Surrogate-model predictions

{"compound": "hexagonal Y5Ge3 (0001) deposited on hexagonal CrSb (0001)", "method": "ML-r2SCAN+rVV10", "work of separation [J m⁻²]": 2.5}